Estimated by a model fitted to DFT

At the ML-HSE06 level, one K atom in an interstitial position with an extra F atom between lattice sites as its nearest neighbour in HfO2 in Pca21 (remark: shallow levels aren't counted) shows an energy of the 0/-2 transition above the valence band top of 5.76 eV.